Estimated by a model fitted to DFT

Compound; Theory; Remark; Result
Hf2S(0001) deposited on K2O(111); surrogate r2SCAN+rVV10; this method failed a lab check: work of separation; work of separation per unit area 0.7 J m-2
Pm-3m TiRu(110) on Cmc21 Si2N2O(110); surrogate r2SCAN+rVV10; this method failed a lab check: work of separation; work of separation per unit area 2.8 J m-2
Be(10-11) deposited on Nb2AlC(0001); surrogate r2SCAN+rVV10; -; work of separation per unit area 4.6 J m-2
ZnSnSb2(100) deposited on CdTe(100); surrogate r2SCAN+rVV10; -; work of separation per unit area 0.9 J m-2
Fm-3m Ir(110) on P63/mmc LiO(0001); surrogate r2SCAN+rVV10; this method failed a lab check: work of separation; work of separation per unit area 1.2 J m-2
P63/mmc Cr2AlC(10-10) on Fm-3m Au(100); surrogate r2SCAN+rVV10; -; work of separation per unit area 2 J m-2
Ag2SiS3(10-1) deposited on ScAl3C3(0001); surrogate r2SCAN+rVV10; -; work of separation per unit area 1.5 J m-2
P63/m Si3N4(11-20) on Fm-3m Li2Se(110); surrogate r2SCAN+rVV10; -; work of separation per unit area 1.6 J m-2
Pmmn RuB2(001) on P3121 BaZnO2(10-10); surrogate r2SCAN+rVV10; this method failed a lab check: work of separation; work of separation per unit area 2.1 J m-2
Mo2GaC(0001) deposited on LaSF(101); surrogate r2SCAN+rVV10; this method failed a lab check: work of separation; work of separation per unit area 2 J m-2
Pb(111) on Nb2O5(110) (B-type pentoxide structure); surrogate r2SCAN+rVV10; this method failed a lab check: a work of adhesion's change between two substrates; interface separation energy 0.5 J m-2
hexagonal La(0001) deposited on Nb3B4(001); surrogate r2SCAN+rVV10; -; work of separation per unit area 3 J m-2
Ta2GaC(0001) deposited on VRh3(100); surrogate r2SCAN+rVV10; -; work of separation per unit area 6.1 J m-2
BaPd(111) deposited on TaN(10-10) (P-6m2); surrogate r2SCAN+rVV10; -; work of separation per unit area 1.6 J m-2
YSe(100) deposited on ScSe(100); surrogate r2SCAN+rVV10; -; work of separation per unit area 0.5 J m-2
Pnma CoB(210) on Cmcm HfSi2(010); surrogate r2SCAN+rVV10; -; work of separation per unit area 4 J m-2